Predictions of a model fitted to DFT for possibly hypothetical materials (not calculations):

Within ML-RPBE, InPt<sub>2</sub>Ge (100) in #46 is found to have a *CO adsorption energy ΔE from RPBE of -0.75 eV. Within ML-r²SCAN+rVV10, amorphous C<sub>20</sub>H<sub>8</sub>N<sub>21</sub>Si<sub>51</sub> (density 2.643 g/cm³) (remark: a learned potential made the glass) is found to have a formation energy relative to the pure elements of -0.25 eV per atom. Within ML-r²SCAN+U and HSE06, NiIrF<sub>6</sub> in #148 is found to have an optical permittivity ε<sub>opt</sub> of 2.84. Within ML-r2SCAN meta-GGA, HfZrAg4Te6O24 in Cm is found to have a bulk modulus of 118 GPa. amorphous Si<sub>0.72</sub>Ta<sub>0.24</sub>Y<sub>0.04</sub>O<sub>1.28</sub>N<sub>0.55</sub> was studied in ML-r2SCAN meta-GGA (remark: a learned potential made the glass), where its estimated band gap (tail states included) equals 2.52 eV. Ba<sub>3</sub>SrY<sub>4</sub>Sc<sub>4</sub>O<sub>16</sub> (1-10) in #1 was studied in ML-r2SCAN meta-GGA, where its VBM depth below vacuum equals 4.80 eV. amorphous Al<sub>2</sub>O<sub>3</sub>–B<sub>2</sub>O<sub>3</sub>–SiO<sub>2</sub> (45.7 mol% Al<sub>2</sub>O<sub>3</sub>, 26.7 mol% B<sub>2</sub>O<sub>3</sub>, 27.6 mol% SiO<sub>2</sub>) was studied in ML-r²SCAN with HSE06's shift (remark: a learned potential made the glass; this method failed a lab check), where its estimated Tauc optical gap equals 6.52 eV. HfSiO<sub>4</sub> covered by crystalline W<sub>3</sub>HfC<sub>4</sub>, with 7 O/nm² at the interface was studied in ML-r2SCAN meta-GGA (remark: a learned potential made the glass; this method failed a lab check), where its effective metal work function equals 4.43 eV. Within ML-r2SCAN meta-GGA, Y<sub>4</sub>As<sub>2</sub>PS (100) in #10 is found to have a r²SCAN ΔE<sub>ads</sub>(F) of -1.93 eV. amorphous Sb15Si23Se62 was studied in ML-r²SCAN+rVV10 (remark: a learned potential made the glass), where its formation energy relative to the pure elements equals -0.32 eV per atom. Within ML-r2SCAN meta-GGA, BaZn<sub>3</sub>Al<sub>2</sub> in #5 is found to have a free-carrier plasma frequency of 3.50 eV. Ti<sub>3</sub>SbH (210) in #221 was studied in ML-r2SCAN meta-GGA, where its electron work function equals 3.84 eV. Si<sub>3</sub>Te<sub>8</sub>Os<sub>5</sub>Ru<sub>2</sub>S<sub>3</sub> in #115 was studied in ML-DD-RSH-CAM with spin-orbit coupling, where its estimated energy band gap equals 0.52 eV. Within ML-r2SCAN meta-GGA, Al<sub>4</sub>CdTeAs<sub>3</sub>P in #8 is found to have a mean κ<sub>lat</sub> at 300 K with no phonon–isotope scattering (r2SCAN phonon BTE) of 11.5 W m⁻¹ K⁻¹. A missing oxygen atom (v<sub>O</sub>) in Y<sub>2</sub>O(CN<sub>2</sub>)<sub>2</sub> in #15 (optimal growth conditions for forming the defect) was studied in ML-r²SCAN with HSE06 band edges (remark: further charges may be stable), where its formation energy with the Fermi level at midgap equals 1.16 eV. Ba<sub>3</sub>PbRuO<sub>6</sub> in #167 was studied in ML-r2SCAN meta-GGA, where its modulus of elasticity in shear equals 42.4 GPa. Within ML-r²SCAN+rVV10, Cu<sub>3</sub>Au (111)/TiO<sub>2</sub> (001) (anatase structure) (remark: this method failed a lab check) is found to have a reversible work per unit area to separate the interface into two free surfaces of 0.95 J/m2. Within an ML model of a dielectric-dependent hybrid + SOC, the β-AlIn<sub>0.25</sub>Ga<sub>0.75</sub>O<sub>3</sub>/β-Ga<sub>2</sub>O<sub>3</sub> heterojunction, (−201) orientation, at the in-plane lattice constant of β-Al<sub>0.75</sub>In<sub>0.25</sub>GaO<sub>3</sub> (remark: this method failed a lab check) is found to have a CBO (β-Ga<sub>2</sub>O<sub>3</sub> − β-AlIn<sub>0.25</sub>Ga<sub>0.75</sub>O<sub>3</sub>) of -0.64 eV. Within ML-r²SCAN+U, MnMoO<sub>4</sub> in #12 (at a temperature of 300 K) is found to have a lattice thermal conductivity κ<sub>pure</sub> of isotopically pure material of 1.77 W m⁻¹ K⁻¹. Within ML-r2SCAN meta-GGA, LuSc<sub>21</sub>Zn<sub>28</sub>Ga<sub>2</sub>Ni<sub>14</sub> in #11 is found to have a free-carrier plasma frequency of 2.42 eV. Within ML-r²SCAN+rVV10 with HSE06 band edges, palmierite-type Sr<sub>3</sub>V<sub>2</sub>O<sub>8</sub> (01-15) covered by orthorhombic Hf<sub>3</sub>AlN (001) (remark: this method failed a lab check) is found to have a barrier height Φ<sub>Bn</sub> of 0.56 eV. Within ML-r2SCAN meta-GGA, Nb and Ba on each other's sites in BaNbF7 in P21/m (charge: 0) is found to have an antisite pair formation energy (nearby sites) of 5.69 eV. Within ML-r2SCAN meta-GGA, Sc2Zn(SO4)2(TeO3)2 in C222 is found to have a ΔH<sub>f</sub> of -1.99 eV per atom. Y (0001)/HfSiO<sub>4</sub> (100) (zircon structure) was studied in ML-r²SCAN+rVV10 (remark: this method failed a lab check), where its reversible work per unit area to separate the interface into two free surfaces equals 1.59 J/m2.